Estimated by a model fitted to DFT

Calculations on P6/mmm VB2(10-11) on I4/mmm Pt2Si(100) with ML-estimated r²SCAN+rVV10 yield a work of separation of 2.88 J/m².